A fitted model's guesses for materials that may not exist (not first-principles results).

When crystalline TaZrN$_{2}$ on an amorphous Al$_{2}$O$_{3}$ substrate, with 7 O/nm² at the interface is calculated with ML-r2SCAN (remark: a learned potential made the glass; this method failed a lab check), the effective work function is 4.85 eV.

We ran ML-r2SCAN on Sr3Cd on amorphous HfSiO4 (remark: a learned potential made the glass; this method failed a lab check) and found that its effective work function is 3.64 eV.

When crystalline NbZrN$_{2}$ on an amorphous ZrO$_{2}$ substrate is calculated with ML-r2SCAN (remark: a learned potential made the glass; this method failed a lab check), the effective work function is 3.52 eV.

We ran ML-r2SCAN on Pt$_{3}$Re on an amorphous HfSiO$_{4}$ substrate (remark: a learned potential made the glass; this method failed a lab check) and found that its effective work function is 5.19 eV.